## Ti2PtGa3 [#166]
ML-DFT (r2SCAN) results
elastic constant C44: 77 GPa

## TlGeTeO6 [#166]
ML-r2SCAN+rVV10 results
elastic constant C44: 21 GPa

## BaHg(CO3)2 [R-3]
ML-DFT (r2SCAN) results
elastic constant C44: 12 GPa

## Ac4CuGa3 [#38]
ML-DFT (r2SCAN) results
elastic constant C44: 17 GPa

## ZnSb2Se4 [#12]
ML-r2SCAN+rVV10 results
elastic constant C44: 9 GPa

## ErAs [#221]
ML-DFT (r2SCAN) results
elastic constant C44: 16 GPa

## La12GaSi5 [#71]
ML-DFT (r2SCAN) results
elastic constant C44: 21 GPa

## Zr3CoGe3 [#12]
ML-DFT (r2SCAN) results
elastic constant C44: 95 GPa

## K4Mg3Cd9Te14 [I4/m]
ML-r2SCAN+rVV10 results
elastic constant C44: 11 GPa

## MnN2 [#62]
ML-DFT (r2SCAN) results
elastic constant C44: 84 GPa

## CaPtGa2 [#139]
ML-DFT (r2SCAN) results
elastic constant C44: 31 GPa

## Y4MgPd5 [#123]
ML-DFT (r2SCAN) results
elastic constant C44: 32 GPa